Estimates, from a fitted model

For each compound: ML-estimated thermal conductivity [W m⁻¹ K⁻¹]; ML-estimated Debye temperature [K]
Ge0.1Sn0.9Se, 0.90 190
Ti0.9566Ge0.0503S2, 4.52 332
Sr4ErB3O10, 1.56 409
CrSnTe3, 1.20 181
Na2TiO3 (C2/c, monoclinic), 3.02 473
barium hydroxychloride, 1.86 221
Dy3Al5S12, 2.12 371
RbPt2Br5 (I4/mcm, tetragonal), 0.84 118
Rb0.94Tl0.06I, 1.00 108
Ca4BiB3O10, 1.72 434
SmO2, 4.98 418
MnSbS3, 1.47 244
TmMnSb, 3.90 238
MgAu2(SO4)4 (Fdd2, orthorhombic), 3.24 284
SrMnNi2Ge2, 9.9 293
Cs2PAu, 0.74 119
RbMn2O6, 2.11 280
lithium aluminum disulfide, 10.4 420
NiCr2Se4 (Fd-3m), 1.65 262
CeNi4Si12, 14.5 552
Yb6Ba4S13, 1.40 253
Ca5Co2, 1.73 231
Cs5AlSe4, 0.51 116
As4Pd7, 12.6 200
Cu5Mo2Se7 (Cc, monoclinic), 3.88 229
Zr5Ho2La9Sb17, 6.5 236
BaBiPbS3F, 0.71 199
gadolinium oxyorthosilicate, 2.73 408
Lu3Ag7GeSe10, 0.343 173
NiS4V3 (P-1), 3.89 410
InSiSb3 (Pnma, orthorhombic), 1.86 190
La4Si2Te5, 1.09 207